According to ML-HSE06, β-zinc(II) oxalate(001) surface (from the bulk band edges) has an ionization energy of 8.91 eV.
At the ML-HSE06 level, the (20-1) surface of BaCF (C2/m) (from the bulk band edges) shows an ionization energy of 5.88 eV.
According to ML-HSE06, a (110) slab of barium calcium uranium oxide Ba2CaUO6 (#87) (from the bulk band edges) has an ionization energy of 5.12 eV.
At the ML-r²SCAN level, Ba8Al10O5(LaO3)12(001) surface (#2) (from the bulk band edges) shows an ionization energy of 4.55 eV.
According to ML-HSE06, Be6SiO8(110) surface (#31) (from the bulk band edges) has an ionization energy of 8.57 eV.
According to ML-HSE06, a (001) slab of zirconium zinc nickel fluoride Zr2ZnNiF12 (#11) (from the bulk band edges) has an ionization energy of 10.54 eV.
At the ML-r²SCAN level, Ac2OSeF2(10-14) surface (#166) (from the bulk band edges) shows an ionization energy of 5.09 eV.
At the ML-HSE06 level, a (011) slab of sodium thallium copper oxide NaTlCuO3 (#71) (from the bulk band edges) shows an ionization energy of 5.34 eV.
At the ML-HSE06 level, ScLuCO(10-10) surface (#186) (from the bulk band edges) shows an ionization energy of 3.71 eV.
At the ML-HSE06 level, BaSbO2Cl(010) surface (#63) (from the bulk band edges) shows an ionization energy of 6.27 eV.
At the ML-HSE06 level, La2FeSbO7(101) surface (#74) (from the bulk band edges) shows an ionization energy of 6.00 eV.
According to ML-r2SCAN+rVV10, YTe8H6Ir5Pb2(010) surface (#33) (from the bulk band edges) has an ionization energy of 4.29 eV.